All results below come from a machine-learned surrogate that estimates what the named method would give; none is a calculation or measurement. Some random noise has been added.

With the ML-HSE06 functional, the pair dissociation energy (energy needed to split the neutral pair into isolated neutral defects) for Cu substituting for Si and substitutional Li on the Ge site side by side in SiGe works out to 1.32 eV.
When the C interstitial adjacent to one Zr atom in place of a host B atom in BN (P63/mmc) is treated with ML-HSE06, the pair binding energy (energy of the isolated neutral defects minus that of the neutral pair) is about 3.65 eV.
For reference, the ML-HSE06 total vacancy-dopant binding energy for the BeMg3V cluster in Si (remark: all defects neutral) is 5.9 eV.
Density functional theory with ML-HSE06 puts the pair binding energy for a single Se atom replacing Ge immediately neighbouring Br at a site normally held by Ge in germanium (remark: all defects neutral) at 2.0 eV.
The ML-HSE06 binding energy (energy released when two neutral defects form a neutral pair) for a pair of adjacent defects in germanium comprising a single Pd interstitial and C on the Ge sublattice is 0.4 eV.
Density functional theory with ML-r2SCAN puts the bulk-to-interface transfer energy (dopant energy at the best interface site minus that in the semiconductor) for an extra Al atom between lattice sites at the Ge(111) face beneath a layer of MoSi2 (remark: an idealized interface) at -2.5 eV.
Within the ML-r2SCAN+rVV10 approximation, the work of adhesion (energy per area to part the interface into relaxed surfaces, leaving the impurity where the energy is lower) for an interface holding N at a coverage of 1/3 ML between Pd(111) and Ti-ended TiB2(0001) (aluminium diboride structure) (remark: this method has passed no lab check, and failed one on pairs that react) takes the value about 3.39 J/m2.
According to ML-r2SCAN, the segregation energy (dopant energy at the best interface site minus that inside the semiconductor) for Sb on a host lattice site sitting between the Li (bcc) film and the Ge(001) surface (remark: an idealized interface) equals -1.5 eV.
We consider the ZrGe2 (C49)/SiGe(001) heterointerface hosting one Mg atom in place of a host Si atom (remark: an idealized interface), for which the ML-r2SCAN segregation energy (energy change on moving the dopant from inside the semiconductor to its most stable interface site) is about -1.87 eV.
For the bulk-to-interface transfer energy (dopant energy at the best interface site minus that in the semiconductor) for an interface between Pt2Ge and Si(111) containing an extra Zr atom between lattice sites (remark: an idealized interface), the ML-r2SCAN value is -2.6 eV.
